* InAlAs₂(110) with an YIr₂ overlayer: ML-r2SCAN energy per unit interface area 0.5 J/m^2
* monoclinic Nb₁₀PdPt in P2/c: ML-PBEsol G-modulus 69 GPa
* monoclinic Mg₁₀MnBe₅O₁₆ (010) in Pc: ML-r2SCAN specific surface energy 1.3 J/m^2
* monoclinic Y₂Mn₃Si₂ (001) in C2/m: ML-r2SCAN vacuum work function 3.2 eV
* amorphous Ga₃₂Si₁₆Se₅₂ (at.%): ML-r2SCAN+D3 (remark: a learned potential made the glass) predicted Eg (without band tails) 2.0 eV
* monoclinic Rb₂HfAlAsO₇ in P2₁: ML-r2SCAN electron effective mass 0.6 m₀
* monoclinic C₁₇H₁₉NBa₂ in P2₁: ML-r2SCAN+rVV10 valence-band hole effective mass 8 m₀
* Cu2ZnAsSeS3 in P1: ML-r2SCAN+rVV10 G-modulus 26 GPa